Estimates, from a fitted model

# ML-estimated band gap [electron volts]; ML-estimated bulk modulus [GPa]; ML-estimated enthalpy of formation ΔH_f [eV atom⁻¹]
K17In3Hg2As10 0.91, 21.7, -0.56
Dy2Te1.5Pt3.5O13 1.92, 175, -1.7
AgAl0.85Bi0.15O2 2.97, 150, -2.0
InAs2S4I 2.05, 20.1, -0.34
rhombohedral KTmSe2 (No. 166) 3.23, 41.1, -2.0
Cu0.03Li1.97CdSnS4 2.74, 42.5, -1.0
PtGa2O4 2.42, 206, -1.7
GaAl3As3.8P0.2 2.16, 75, -0.56
Rb2ZrSe3 1.77, 20.6, -1.5
AsBa20F6H20O4Se12 2.47, 37.8, -1.9
HgMgSnSe4 1.58, 34.0, -0.65
CdP2.8As1.2 0.92, 59, -0.12
Tb0.8Ho0.2VO4 3.54, 129, -3.2
Ba0.79Sr0.21V2SeO8 2.42, 49.1, -2.3
SnSe3 1.12, 27.1, -0.36
Li0.8Na0.2AlMo2O8 4.07, 61, -2.3
LiCa2Nb3O10 3.77, 110, -3.0
Cs4In3SbI6Cl12 2.53, 10.9, -1.4
C2H5As3N4SCl4 3.68, 11.0, -0.18
LiPtF5.88Cl0.12 3.09, 27.6, -1.8
Cu2S0.8Te0.2 1.57, 84, -0.24
YBrO 5.78, 42.9, -3.3
Tb2Fe2SiO8 2.35, 159, -2.9
In0.18Ga0.82N 2.68, 179, -0.59
Ag2Sn2Hg3S8 1.66, 41.3, -0.32
H4CuC6S2 2.21, 13.3, 0.13
monoclinic Dy4Ti(TeO)4 (No. 12) 0.13, 55, -2.6
Rb2Na2GeSe4 2.44, 17.7, -1.1
orthorhombic Cs2NbAgO4 (No. 70) 3.58, 33.3, -2.0
tetragonal Al2CuAgTe4 (No. 82) 2.15, 48.9, -0.45
Ag2In2Si0.95Ge0.05Se6 1.73, 36.7, -0.50
K2SiF4 7.23, 22.2, -3.1